Approximate values: calculated results with some random noise added.

Our approximate HSE06 + spin-orbit coupling estimate of the n-SBH change for S substituting for Si in plane 1 (site 1, 4 Si neighbors) at the a-Ti0.33Si0.67/Si interface, sample 2 is -0.49 eV.
For the n-SBH change of sample 4 of Si0.5Ge0.5 contacted by amorphous Ti0.33(Si,Ge)0.67 with the Si atom at site 1 of plane 3 (adjacent to 3 Ge and 1 Si) replaced by Se, approximate HSE06 + spin-orbit coupling yields about -0.6 eV.
Note that the approximate HSE06 (VASP, unrelaxed) n-SBH change for the arsenic atom replacing silicon at film site 11, with 4 titanium and 3 silicon neighbours, in wide sample 5 of an amorphous Ti0.50Si0.50 contact to silicon is 0.12 eV.
If approximate r2SCAN (Ansatz, on VASP's structure) is used for the phosphorus dopant replacing germanium at site 3 of atomic plane 5 (coordinated by 3 Ge and 1 Si) at the interface between Si0.5Ge0.5 and amorphous Ti0.50(Si,Ge)0.50, sample 9, the resulting n-SBH change is about -0.85 eV.
Approximate r2SCAN (Ansatz, on VASP's structure) | the sulfur atom replacing silicon at film site 1, with 2 titanium and 4 silicon neighbours, in wide sample 4 of an amorphous Ti0.50Si0.50 contact to silicon | n-SBH change | 0.2 eV
Next is substitutional C on Si site 1 (1 Ti and 4 Si neighbours) in plane 1 of the a-Ti0.50Si0.50/Si contact (wide sample 10), where approximate r2SCAN (VASP, relaxed, cutoff ev: 520, force limit: 0.015) puts the n-SBH change at about 0.1 eV.
Based on approximate HSE06 (VASP, unrelaxed, spin: True, spin orbit: False), the n-SBH change for Sb_Si at the a-Co0.50Si0.50/Si contact (sample 2, plane 2, site 4, neighbours: 1 Co, 4 Si) is estimated at -0.4 eV.
Entry for an amorphous Co0.50Si0.50 contact on Si (sample 1) with B at void site 1 of the film, next to 1 Co and 3 Si atoms: approximate HSE06 + spin-orbit coupling n-SBH change = about -0.04 eV.
For sample 4 of Si0.5Ge0.5 contacted by amorphous Ti0.33(Si,Ge)0.67 with the Si atom at site 1 of plane 5 (adjacent to 1 Ge and 3 Si) replaced by B, the approximate r2SCAN (VASP, relaxed, k points: 6) n-SBH change is about 0.98 eV.
For the n-SBH change of P for Si in the film (site 13, with 6 Ti and 1 Si as neighbours) at a contact of amorphous Ti0.50Si0.50 on Si, sample 8, approximate r2SCAN (Ansatz, unrelaxed, k points: 4) yields about 0.0 eV.
For the n-SBH change of B substituting for Si in plane 3 (site 3, 4 Si neighbors) at the a-Ti0.50Si0.50/Si interface, sample 7, approximate HSE06 (Ansatz, unrelaxed) yields 0.63 eV.
For P for Si in plane 3 (site 1, with 4 Si as neighbours) at a contact of amorphous Co0.50Si0.50 on Si, sample 2, the n-SBH change at the approximate HSE06 + spin-orbit coupling level of theory is -0.85 eV.
Note that the approximate r2SCAN (VASP, relaxed) n-SBH change for Se_Si at the a-Ni0.50(Si,Ge)0.50/Si0.5Ge0.5 contact (sample 4, plane 2, site 4, neighbors: 1 Ni, 2 Ge, 2 Si) is -0.45 eV.
